Estimated by a model fitted to DFT

Calculations on P-6m2 TaN(11-20) on P63/mmc MoSe2(0001) with surrogate r²SCAN+rVV10 (remark: this method failed a lab check: work of separation) yield a work of separation of 1.21 J m⁻².